Predictions of a model fitted to DFT for possibly hypothetical materials (not first-principles results):

| compound | symmetry | functional | bulk modulus [GPa] |
|---|---|---|---|
| NbZr₅P₅ | #12 | ML-DFT (r2SCAN) | 142 |
| Pd₃RhSi₄ | #8 | ML-DFT (r2SCAN) | 172 |
| Na5Ti2Cu2Te5 | Pmm2 | ML-DFT (r2SCAN) | 29.7 |
| Re₆Sr₄O₁₉ | #201 | ML-DFT (r2SCAN) | 132 |
| YScZnGeAu₄ | #156 | ML-DFT (r2SCAN) | 109 |
| LiZr2Pd2 | I4/mmm | ML-DFT (r2SCAN) | 109 |
| Mn2As3Sb(PO4)6 | P1 | ML-r²SCAN+U | 101 |
| Hf₅Ge₃ | #193 | ML-DFT-PBEsol | 145 |